ML estimates for known or invented materials (not simulated directly)

Q: What does ML-r²SCAN+rVV10 with HSE06 band edges give for P-4m2 AlGaAs2(112) [zincblende (110)] on F-43m YNiSb(100)?
A: The barrier height for holes going from AlGaAs₂ to YNiSb is -0.72 eV.

Q: What does ML-r²SCAN+rVV10 with HSE06 band edges give for Fm-3m Rb₂O(110) on P4₂/m PdS(001)?
A: The barrier height for holes going from Rb₂O to PdS is 0.18 eV.

Q: What does ML-r²SCAN+rVV10 with HSE06 band edges give for Fd-3m MgAl2O4(111) on F-43m CdSe(111)A?
A: The barrier height for holes going from MgAl₂O₄ to CdSe is -1.75 eV.

Q: What does ML-r²SCAN+rVV10 with HSE06 band edges give for I4₁/amd TaBO₄(110) on Fddd Ag₂SeO₄(001)?
A: The barrier height for holes going from TaBO₄ to Ag₂SeO₄ is -1.04 eV.

Task: estimate the ML-r²SCAN+rVV10 with HSE06 band edges result for R-3 BaSnF6(01-12) on I4/mmm Ba2ZrO4(001).
Answer: barrier height for holes going from BaSnF₆ to Ba₂ZrO₄ -4.81 eV

Q: What does ML-r²SCAN+rVV10 with HSE06 band edges give for Fm-3m CrN(100) on Fm-3m CaS(100)?
A: The barrier height for holes going from CrN to CaS is 1.19 eV.

Q: What does ML-r²SCAN+rVV10 with HSE06 band edges give for R-3m TlErS₂(0001) on P6₃/mmc SrAgP(10-10) (remark: 4f levels left out)?
A: The barrier height for holes going from TlErS₂ to SrAgP is -0.90 eV.

Q: What does ML-r²SCAN+rVV10 with HSE06 band edges give for I4/mcm BaTe2(101) on Fm-3m KI(100), fit 2?
A: The barrier height for holes going from BaTe₂ to KI is 2.15 eV.

Task: estimate the ML-r²SCAN+rVV10 with HSE06 band edges result for P6₃mc ZnO(10-10) on Cc Cu₂GeSe₃(010).
Answer: barrier height for holes going from ZnO to Cu₂GeSe₃ -1.98 eV

Q: What does ML-r²SCAN+rVV10 with HSE06 band edges give for I4/mmm Pr₂O₂Te(103) on P2₁2₁2₁ BeO₂H₂(011) (remark: 4f levels left out)?
A: The barrier height for holes going from Pr₂O₂Te to BeO₂H₂ is 4.05 eV.

Q: What does ML-r²SCAN+rVV10 with HSE06 band edges give for Pnma MoO₃(100) on P6₃/mmc InSe(0001)?
A: The barrier height for holes going from MoO₃ to InSe is -2.82 eV.

Q: What does ML-r²SCAN+rVV10 with HSE06 band edges give for P4₂/mbc SeO₂(100) on Imma Zn₂SnO₄(001) [spinel (100)], coincidence cell 2?
A: The barrier height for holes going from SeO₂ to Zn₂SnO₄ is -2.19 eV.

Q: What does ML-r²SCAN+rVV10 with HSE06 band edges give for Fm-3m GeTe(110) on Fm-3m LiF(100)?
A: The barrier height for holes going from GeTe to LiF is 4.88 eV.

Task: estimate the ML-r²SCAN+rVV10 with HSE06 band edges result for I4₁/amd BaCu₂O₂(001) on Fm-3m MgO(100).
Answer: barrier height for holes going from BaCu₂O₂ to MgO 1.34 eV

Task: estimate the ML-r²SCAN+rVV10 with HSE06 band edges result for Pm-3m K₃AuO(110) on Pa-3 MgTe₂(100).
Answer: barrier height for holes going from K₃AuO to MgTe₂ 0.77 eV

Task: estimate the ML-r²SCAN+rVV10 with HSE06 band edges result for R-3c CaCO₃(10-11) on Cmce LaOS(110).
Answer: barrier height for holes going from CaCO₃ to LaOS -3.13 eV

Q: What does ML-r²SCAN+rVV10 with HSE06 band edges give for Fm-3m SrS(100) on P-4m2 CdZnTe₂(112) [zincblende (110)]?
A: The barrier height for holes going from SrS to CdZnTe₂ is -1.14 eV.

Task: estimate the ML-r²SCAN+rVV10 with HSE06 band edges result for P4₁2₁2 SiO₂(101) on Fm-3m BaO(100).
Answer: barrier height for holes going from SiO₂ to BaO -3.29 eV

Q: What does ML-r²SCAN+rVV10 with HSE06 band edges give for P42/mnm MgSb2O6(001) on Pnma GeS(100)?
A: The barrier height for holes going from MgSb₂O₆ to GeS is -2.41 eV.

Q: What does ML-r²SCAN+rVV10 with HSE06 band edges give for P4/nmm SmSF(001) on Pmc21 ScAlN2(010) [wurtzite (10-10)], fit 2 (remark: 4f levels left out)?
A: The barrier height for holes going from SmSF to ScAlN₂ is -0.95 eV.

Task: estimate the ML-r²SCAN+rVV10 with HSE06 band edges result for Pmc2₁ AlInN₂(100) [wurtzite (11-20)] on P4/nmm LaOF(001).
Answer: barrier height for holes going from AlInN₂ to LaOF 1.46 eV

Task: estimate the ML-r²SCAN+rVV10 with HSE06 band edges result for R-3c Ga₂O₃(01-12) on Fd-3m MgIn₂S₄(100).
Answer: barrier height for holes going from Ga₂O₃ to MgIn₂S₄ -1.66 eV

Task: estimate the ML-r²SCAN+rVV10 with HSE06 band edges result for F-43m GaP(100) on P6₃/mmc MoSe₂(0001).
Answer: barrier height for holes going from GaP to MoSe₂ 0.51 eV

Task: estimate the ML-r²SCAN+rVV10 with HSE06 band edges result for P6₃mc ZnO(10-10) on Pnma La₂TiO₅(100).
Answer: barrier height for holes going from ZnO to La₂TiO₅ 0.36 eV

Task: estimate the ML-r²SCAN+rVV10 with HSE06 band edges result for I-42d SiO2(001) on C2221 Y3TaO7(010), fit 2.
Answer: barrier height for holes going from SiO₂ to Y₃TaO₇ -2.46 eV

Task: estimate the ML-r²SCAN+rVV10 with HSE06 band edges result for I4/mmm CaO₂(001) on P-4m2 HgCdTe₂(112) [zincblende (110)].
Answer: barrier height for holes going from CaO₂ to HgCdTe₂ -1.37 eV

Q: What does ML-r²SCAN+rVV10 with HSE06 band edges give for Pnma CaSnO₃(100) on I4/mmm Rb₂CaH₄(001)?
A: The barrier height for holes going from CaSnO₃ to Rb₂CaH₄ is -1.21 eV.

Task: estimate the ML-r²SCAN+rVV10 with HSE06 band edges result for P-3m1 SnS2(0001) on I41/amd ScVO4(101).
Answer: barrier height for holes going from SnS₂ to ScVO₄ -0.27 eV

Task: estimate the ML-r²SCAN+rVV10 with HSE06 band edges result for Fm-3m PbSe(111) on P2₁/m V₂O₅(001).
Answer: barrier height for holes going from PbSe to V₂O₅ 2.54 eV

Task: estimate the ML-r²SCAN+rVV10 with HSE06 band edges result for P6₃mc CdSe(10-10) on Fm-3m CaF₂(111).
Answer: barrier height for holes going from CdSe to CaF₂ 4.08 eV

Task: estimate the ML-r²SCAN+rVV10 with HSE06 band edges result for Fd-3m Si(100) on Cmce Bi₂TeO₆(010).
Answer: barrier height for holes going from Si to Bi₂TeO₆ 1.94 eV

Task: estimate the ML-r²SCAN+rVV10 with HSE06 band edges result for P6₃mc CdS(10-10) on Pna2₁ MgSiN₂(100).
Answer: barrier height for holes going from CdS to MgSiN₂ 0.51 eV